Estimates, from a fitted model

ScTm (ML-estimated fusion temperature: 1636 kelvin)

The material of interest, CeK3I6, has an ML-estimated point of fusion of 799 K.